P4/mbm RbAlF4(001) on R-3c Ga2O3(01-12) | ML-r²SCAN+rVV10 (remark: this method failed a lab check) | work of separation per unit area 0.2 J/m2
Zr7Nb13SiC14 (C2/m) | ML-r²SCAN | resistivity ρ at 300 K 47 micro-ohm cm
amorphous La38Si34Sc28 oxynitride with 31% N | ML-r²SCAN (remark: a learned potential made the glass) | formation energy -2.8 eV atom⁻¹
Li2Se(111) (Fm-3m)/BN(110) (F-43m) heterointerface | ML-r²SCAN+rVV10 with HSE06 band edges | valence band offset of Li2Se with respect to BN 2.8 eV
NaZr2Al (Cmcm), (010) surface | ML-r²SCAN+rVV10 | work function Φ 2.5 eV
a-Si0.92Al0.08O1.24N0.48 | ML-r²SCAN+rVV10 (remark: a learned potential made the glass) | tensile modulus 117 GPa
Y3CuSnS7 (P21/m) | ML-r²SCAN | εs 16
CaBaMg2Ge2 (P-3m1) | ML-r²SCAN | formation energy per atom -0.6 eV atom⁻¹
Zn2S3 (I41/amd), neutral sulfur-site vacancy, S-rich | ML-r²SCAN+rVV10 | formation energy 0.6 eV
Sr4MgPdSi2 (I4/mcm) | ML-r²SCAN | rigidity modulus 22 GPa
Mo(110)/MoB2(01−12) interface | ML-r²SCAN+rVV10 (remark: this method failed a lab check) | interface separation energy 4.5 J/m2
BiCuSe3 (C2/m) | ML-r²SCAN+rVV10 | rigidity modulus 13 GPa